According to ML-r2SCAN+rVV10, TlVO2F2 in Cmcm has a predicted dE_g^dir/d ln V of 3.52 eV.

At the ML-r²SCAN level, tetragonal Cu2OS in #122 shows a predicted dE_g^dir/d ln V of -0.31 eV.

According to ML-r2SCAN+U, orthorhombic NaCeF4 in #62 has a predicted dE_g^dir/d ln V of 0.47 eV.

At the ML-r²SCAN level, orthorhombic TlAuS5 in #72 shows a predicted dE_g^dir/d ln V of 1.63 eV.

According to ML-r2SCAN+rVV10, triclinic Te2O3F2 in #2 has a predicted dE_g^dir/d ln V of 0.77 eV.

At the ML-r2SCAN+rVV10 level, C4H14N2O6Se2Zn in C2/c shows a predicted dE_g^dir/d ln V of 0.24 eV.

At the ML-r²SCAN level, tetragonal CuZn2AlS4 in #82 shows a predicted dE_g^dir/d ln V of -5.68 eV.

At the ML-r²SCAN level, monoclinic Zn2HfO4 in #12 shows a predicted dE_g^dir/d ln V of -2.33 eV.

At the ML-r²SCAN level, orthorhombic Bi3NbO7 in #63 shows a predicted dE_g^dir/d ln V of 1.62 eV.

At the ML-r2SCAN+rVV10 level, Ba3Sr3Sb2P2 in P63/mmc shows a predicted dE_g^dir/d ln V of 1.61 eV.

At the ML-r2SCAN+rVV10 level, triclinic C8F8O6Zn in #1 shows a predicted dE_g^dir/d ln V of 0.66 eV.

At the ML-r²SCAN level, monoclinic CuGa2AsO6 in #15 shows a predicted dE_g^dir/d ln V of -1.16 eV.

At the ML-r²SCAN level, double perovskite Ba2TmNbO6 (remark: 4f levels left out) shows a predicted dE_g^dir/d ln V of -2.54 eV.

At the ML-r2SCAN+rVV10 level, triclinic C6H16N2O10Te2Pt2 in #2 shows a predicted dE_g^dir/d ln V of 0.80 eV.

At the ML-r2SCAN+U level, orthorhombic LiV2O5 in #31 shows a predicted dE_g^dir/d ln V of 0.89 eV.

At the ML-r2SCAN+rVV10 level, monoclinic BaP2Se6 in #5 shows a predicted dE_g^dir/d ln V of 1.89 eV.